Estimates from a network trained on simulations for known or invented materials:

ML-r2SCAN run on amorphous Fe65Nb17Ta9Si9 alloy (at.%) (remark: a learned potential made the glass) finished: average number of nearest neighbors per atom = 13